Estimated by a model fitted to DFT

SiC (P63mc), Fe migration by the interstitial mechanism, 4H, charge +3
functional: ML-DFT-r2SCAN
migration barrier: 2.79 eV